Learned estimates of DFT results for possibly hypothetical materials (not calculations):

## Cs₂RhBiSe₄ (P2/m)
ML-r²SCAN shifted to the HSE06 gap+SOC results
birefringence in the long-wavelength limit: 0.64